Surrogate-model predictions

We ran ML-predicted HSE06 on a complex of a Cl_i interstitial and a Li interstitial in silicon and found that its binding energy (positive if they attract) (Cl_i(+1) + Li_i(+1) → Cl_i–Li_i(+2)) is -0.04 eV.

We ran ML-estimated HSE06 on Sn substituting for Ga immediately neighbouring an interstitial Na atom in wurtzite GaN and found that its energy gain upon Sn_Ga(+1) + Na_i(+1) + 2 e⁻ → Sn_Ga–Na_i(0) is -0.21 eV.

We ran ML-HSE06 on interstitial Cr beside substitutional Mo on the Zn sublattice in zincite (ZnO) and found that its charge-conserving binding energy for Mo_Zn(+2) + Cr_i(+1) → Mo_Zn–Cr_i(+3) is -0.74 eV.

We ran ML-HSE06 on an extra, interstitial K atom beside interstitial H in 3C-SiC (space group F-43m) and found that its binding energy (positive if they attract) (H_i(+1) + K_i(+1) → H_i–K_i(+2)) is -0.06 eV.

When a single F interstitial next to Nb occupying one Hf site in monoclinic HfO2 is calculated with surrogate HSE06, the defect-pair binding energy for Nb_Hf(0) + F_i(-1) → Nb_Hf–F_i(-1) is 0.14 eV.

When Si on O's site next to interstitial Li in alpha-quartz SiO2 (space group P3221) is calculated with ML-estimated HSE06, the binding energy for Si_O(+3) + Li_i(+1) → Si_O–Li_i(+4) is -1.44 eV.

We ran estimated HSE06 on substitutional Ga on the Ti sublattice paired with a Sn_Ti substitution in rutile TiO2 and found that its charge-conserving binding energy for Ga_Ti(0) + Sn_Ti(0) → Ga_Ti–Sn_Ti(0) is -0.02 eV.

When a complex of a Mo_Ga substitution and a Mn_i interstitial in zinc-blende GaAs (space group F-43m) is calculated with estimated HSE06, the fixed-charge binding energy for Mo_Ga(-1) + Mn_i(0) → Mo_Ga–Mn_i(-1) is 0.74 eV.

We ran ML-estimated HSE06 on a complex of scandium replacing a zirconium atom and an extra, interstitial hydrogen atom in Hf0.5Zr0.5O2 in hafnia's polar orthorhombic form, with Hf and Zr in alternate (001) planes and found that its binding energy (attraction positive) for Sc_Zr(-1) + H_i(-1) → Sc_Zr–H_i(-2) is 0 eV.

We ran estimated HSE06 on B on Ge's site next to Re on Ge's site in diamond-cubic Ge (space group Fd-3m) and found that its stabilization energy of the pair in B_Ge(-1) + Re_Ge(+1) → B_Ge–Re_Ge(0) is 0.29 eV.

We ran estimated HSE06 on B on In's site next to Nb on In's site in zinc-blende InP and found that its binding energy of the complex formed via B_In(0) + Nb_In(+2) → B_In–Nb_In(+2) is 0.01 eV.

We ran ML-HSE06 on the C_Al-Hf_Al pair in theta-Al2O3 (space group C2/m) and found that its binding energy (positive if they attract) (C_Al(+1) + Hf_Al(+1) → C_Al–Hf_Al(+2)) is 0.12 eV.